Neural-network predictions for real and hypothetical materials (not calculations)

Crystal, Symmetry, Case, Method, Result
Zr6NbN7, "R-3, no. 148", (10-11)-oriented surface, ML-r2SCAN meta-GGA, r²SCAN adsorption energy of NH3 -1.32 eV
C7H7ClO2S, "P2_1/c, no. 14", (010)-oriented surface, an ML model of the study of adsorption in HSE06 (starting from r²SCAN's structures), E_ads(S) from HSE06 0.88 eV
La6ScZn5, "Cmmm, no. 65", (110)-oriented surface, ML-RPBE, C adsorption energy (RPBE) 1.76 eV
NiHfW3O12, P213, (100) surface, an ML model of the study of adsorption in HSE06 (starting from r²SCAN's structures), E_ads of OH (HSE06) 1.34 eV
RaMoO3, "Pm-3m, no. 221", (100)-oriented surface, an ML model of the study of adsorption in HSE06 (starting from r²SCAN+rVV10's structures), E_ads(H) from HSE06 -0.40 eV
ScNb5C4, "C2/m, no. 12", (100)-oriented surface, an ML model of the study of adsorption in HSE06 (starting from r²SCAN's structures), E_ads(H) from HSE06 -1.29 eV
SmTaSN2, P212121, (100) surface, an ML model of the study of adsorption in HSE06 (starting from r²SCAN's structures), E_ads of CO (HSE06) -0.89 eV
PrNi5Fe, P63/mmc, (10-10) surface, ML-r2SCAN meta-GGA, r²SCAN adsorption energy of H2O -0.77 eV
Sc6CoPt5, "Cmmm, no. 65", (110)-oriented surface, ML-RPBE, N adsorption energy (RPBE) -0.85 eV
GeFeB, Pmma, (311) surface, ML-RPBE, N adsorption energy (RPBE) -0.16 eV
Sc7As2Te2, "Imm2, no. 44", (101)-oriented surface, ML-RPBE, "OOH adsorption energy using the revised PBE functional of Hammer, Hansen and Nørskov 1.38 eV"
stannite Ag2ZnSnTe4, -, (001)-oriented surface, an ML model of the study of adsorption in HSE06 (starting from r²SCAN's structures), E_ads of CO (HSE06) -0.18 eV